{"formula": "Fm-3m platinum(100) contact on P4/nmm barium hydride iodide (001)", "xc": "ML-r2SCAN+rVV10 with HSE06 band edges", "remark": "this method failed a lab check", "φBn [eV]": 1.81}
{"formula": "scandium (Sc)", "sg": "P6/mmm", "case": "dilute Al dopant", "xc": "ML-DFT-r2SCAN", "E_sol relative to the pure solute element [eV]": -1.02}
{"formula": "Rb2Hg(HF2)F4", "sg": "C2/m", "xc": "ML-DFT-r2SCAN", "E_form [eV/atom]": -2.09}
{"formula": "Fm-3m AcH2(111) on Fm-3m CaF2(111)", "xc": "ML-r2SCAN+rVV10 with HSE06 band edges", "remark": "this method failed a lab check", "φBn [eV]": 1.63}
{"formula": "CoAl(110) on LaOCl(001) (matlockite structure)", "xc": "ML-r2SCAN+rVV10 with HSE06 band edges", "φBn [eV]": 1.97}
{"formula": "Mg4CuNi5Ir (11-2) surface", "sg": "Cm", "xc": "ML-DFT-r2SCAN", "specific surface energy [J m-2]": 1.66}
{"formula": "SnSb4O12", "sg": "I4/mmm", "xc": "ML-DFT-HSE06", "estimated bandgap energy [eV]": 2.35}
{"formula": "NbGa4 (100) surface", "sg": "Im-3m", "xc": "ML-DFT-r2SCAN", "specific surface energy [J m-2]": 1.33}
{"formula": "Ba4Fe3Co4Pd2Pt2", "sg": "Fmm2", "xc": "ML-DFT-r2SCAN", "estimated bandgap energy [eV]": 0.00}
{"formula": "magnesium silicon phosphide (MgSiP2)", "sg": "I-42d", "case": "O on the P site, optimal growth conditions for forming the defect", "xc": "ML-r2SCAN with HSE06 band edges", "remark": "further charges may be stable", "energy of defect formation with the Fermi level at the gap centre [eV]": 2.17}
{"formula": "In0.75Ga0.25As0.875P0.125/Al0.5625Ga0.4375As0.1875Sb0.8125 heterojunction, (110) orientation, at the in-plane lattice constant of GaSb", "xc": "ML-HSE06 + spin-orbit coupling", "remark": "this method failed a lab check", "conduction band step from In0.75Ga0.25As0.875P0.125 to Al0.5625Ga0.4375As0.1875Sb0.8125 [eV]": 1.30}
{"formula": "diruthenium phosphide–germanium(001) interface", "xc": "ML-DFT-r2SCAN", "interfacial energy σ [J m-2]": 0.80}
{"formula": "Ba31TmO31N (10-1) surface", "sg": "C2/m", "case": "from the bulk band edges", "xc": "ML-DFT-HSE06", "remark": "4f levels left out", "IP [eV]": 2.59}
{"formula": "YWBO6", "sg": "P2_1", "xc": "ML-DFT-HSE06", "electronic contribution to the dielectric constant": 3.54}
{"formula": "Se21S79 glass (at.%)", "xc": "ML-DFT-HSE06", "remark": "a learned potential made the glass", "estimated gap without tail states [eV]": 3.06}
{"formula": "BeAl2S4", "sg": "Pnma", "case": "at a temperature of 300 K", "xc": "ML-DFT-r2SCAN", "lattice thermal conductivity κ_pure of isotopically pure material [W/(m·K)]": 10.2}